Estimated by a model fitted to DFT

CdTe [F-43m], Mo migration by the interstitial mechanism, zinc-blende, charge +2 / ML-predicted r²SCAN / migration barrier 0.97 eV
θ-Al2O3, interstitial As (As_{i}) diffusion, charge state +3 / surrogate HSE06 / migration barrier 1.11 eV